Estimates for ideal, clean interfaces

According to surrogate r2SCAN+rVV10, MoP$_2$(010) deposited on In(001) has a work of separation W$_{sep}$ of 1.37 J/m2.
According to surrogate r2SCAN+rVV10, Sc$_5$Ge$_3$(10$\bar{1}$0) deposited on HfH$_2$(112) has a work of separation W$_{sep}$ of 2.97 J/m2.
According to surrogate r2SCAN+rVV10, PaAs(100) deposited on YSe(100) has a work of separation W$_{sep}$ of 1.86 J/m2.
According to surrogate r2SCAN+rVV10, Sr$_2$ZnN$_2$(001) deposited on cubic CdSe(100) has a work of separation W$_{sep}$ of 0.87 J/m2.
According to surrogate r2SCAN+rVV10, InSb(111)A deposited on Na$_3$Sb(0001) has a work of separation W$_{sep}$ of 0.71 J/m2.
According to surrogate r2SCAN+rVV10, Nb$_3$B$_2$(111) deposited on Ti$_3$SiC$_2$(0001) has a work of separation W$_{sep}$ of 4.72 J/m2.
According to surrogate r2SCAN+rVV10, Pm-3m MgAg(110) on P4/mcc TaTe4(100) has a work of separation W$_{sep}$ of 0.92 J/m2.
At the surrogate r2SCAN+rVV10 level, Fm-3m ZrC(100) on I-42m Zr3GeO8(001) (remark: this method failed a lab check: work of separation) shows a work of separation W$_{sep}$ of 1.52 J/m2.
According to surrogate r2SCAN+rVV10, P63/mmc Ti2AlN(10-10) on P4/mcc NbTe4(110) has a work of separation W$_{sep}$ of 1.08 J/m2.
According to surrogate r2SCAN+rVV10, SrPd$_2$(111) deposited on TaN(11$\bar{2}$0) (P$\bar{6}$2m) has a work of separation W$_{sep}$ of 2.14 J/m2.
At the surrogate r2SCAN+rVV10 level, BaTe$_2$(112) deposited on MgGeAs$_2$(110) shows a work of separation W$_{sep}$ of 0.53 J/m2.
According to surrogate r2SCAN+rVV10, ScGe$_2$(010) deposited on Ni$_3$Se$_2$(10$\bar{1}$1) has a work of separation W$_{sep}$ of 1.89 J/m2.